crystal  symmetry  theory  ν
O2Zn6Ag3  P-62m  ML-DFT (r2SCAN)  0.386
LaAl2SnGe  Cm  ML-DFT (r2SCAN)  0.319
CaIrSnGa2  P4/mmm  ML-DFT (r2SCAN)  0.350
Sr2LaLi3O7  Pm  ML-DFT (r2SCAN)  0.269